Surrogate-model predictions

1. LaCd(100)/Ir2Si(001) interface: ML-r2SCAN+rVV10 ideal work of separation (W_sep) 4 J/m²
2. TiSi(001)/SrTl(110) interface: ML-r2SCAN+rVV10 ideal work of separation (W_sep) 1.6 J/m²
3. InTe(100)/Pt(110) interface: ML-r2SCAN+rVV10 ideal work of separation (W_sep) 2.5 J/m²
4. ScSi(010)/AcH2(111) interface: ML-r2SCAN+rVV10 ideal work of separation (W_sep) 1.4 J/m²
5. LaPt2(110)/Co2FeAl(110) interface: ML-r2SCAN+rVV10 ideal work of separation (W_sep) 3.3 J/m²
6. YF3(010)/SnTe(110) interface: ML-r2SCAN+rVV10 ideal work of separation (W_sep) 0.4 J/m²
7. Al(001)/CaWO4(001) interface: ML-r2SCAN+rVV10 (remark: this method failed a lab check: a work of adhesion's change between two substrates) separation work 0.6 J/m²
8. ZrSi(010)/Ru5Si3(010) interface: ML-r2SCAN+rVV10 ideal work of separation (W_sep) 4 J/m²
9. RuAl(100)/Zr3Ge(100) interface: ML-r2SCAN+rVV10 ideal work of separation (W_sep) 5.7 J/m²
10. P-1 In4Sn3O12(001) on C2/c Y2SiO5(11-1): ML-r2SCAN+rVV10 ideal work of separation (W_sep) 1.9 J/m²
11. Pd(111)/BaMgF4(010) interface: ML-r2SCAN+rVV10 (remark: this method failed a lab check: work of separation) ideal work of separation (W_sep) 0.5 J/m²
12. Zr(10-11)/TiO2(100) (P42/mnm) interface: ML-r2SCAN+rVV10 (remark: this method failed a lab check: work of separation) ideal work of separation (W_sep) 3 J/m²